ML estimates (not simulated directly)

Q: What does ML-DD-RSH-CAM give for an oxygen vacancy in barium tellurate in I41/a (remark: further charges may be stable)?
A: The donor level (+/0) above Ev is 3.05 eV.

Q: What does ML-r²SCAN with HSE06 band edges give for Mo on V's site in BiVO4 in I41/amd (remark: further charges may be stable)?
A: The donor level (+/0) above Ev is 3.07 eV.

Task: estimate the ML-HSE result for Pr on Ag's site in AgInO2 in R-3m (remark: further charges may be stable; 4f levels left out).
Answer: donor level (+/0) above Ev 1.57 eV

Q: What does ML-DD-RSH-CAM give for hydrogen in an interstitial position in aluminium titanate in Cmcm (remark: further charges may be stable)?
A: The donor level (+/0) above Ev is 4.36 eV.